{"compound": "Na₂₂.₃B₁₂.₄Si₇.₁Al₅.₇O₅₂.₅ glass", "method": "ML-r²SCAN with HSE06's shift", "remark": "a learned potential made the glass; this method failed a lab check", "predicted Tauc gap [eV]": 5.6}
{"compound": "amorphous Sb48Te21S31", "method": "ML-r²SCAN with HSE06's shift", "remark": "a learned potential made the glass; this method failed a lab check", "predicted Tauc gap [eV]": 0.8}
{"compound": "Hf₂₃.₂La₈Si₃.₅O₆₅.₃ glass", "method": "ML-r²SCAN with HSE06's shift", "remark": "a learned potential made the glass; this method failed a lab check", "predicted Tauc gap [eV]": 5.6}
{"compound": "indium-germanium-antimony glass (45 at.% In, 27 at.% Ge and 28 at.% Sb)", "method": "ML-r²SCAN with HSE06's shift", "remark": "a learned potential made the glass; this method failed a lab check", "predicted Tauc gap [eV]": 0.3}
{"compound": "Si₃₁Zr₅O₄₈N₁₆ glass", "method": "ML-r²SCAN with HSE06's shift", "remark": "a learned potential made the glass; this method failed a lab check", "predicted Tauc gap [eV]": 4.3}
{"compound": "Sn₂₃.₁Sc₉.₇Mg₃.₂O₆₄ glass", "method": "ML-r²SCAN with HSE06's shift", "remark": "a learned potential made the glass; this method failed a lab check", "predicted Tauc gap [eV]": 3.1}
{"compound": "amorphous Fe80Li20 oxynitride with 59% N", "method": "ML-r²SCAN with HSE06's shift", "remark": "a learned potential made the glass; this method failed a lab check", "predicted Tauc gap [eV]": 2.9}
{"compound": "germanium-selenium-sulfur glass (60 at.% Ge, 15 at.% Se and 25 at.% S)", "method": "ML-r²SCAN with HSE06's shift", "remark": "a learned potential made the glass; this method failed a lab check", "predicted Tauc gap [eV]": 0.6}